Estimates, from a fitted model

compound | ML-estimated Debye θ [K]
TiSbS, 370
LaTi4Ge12, 410
Ba3Al3B2, 250
BaSb2Ni2, 210
Gd3Si5, 360
B24H16S3, 430
Pd0.6Pt0.4, 270
LaPt3Al, 250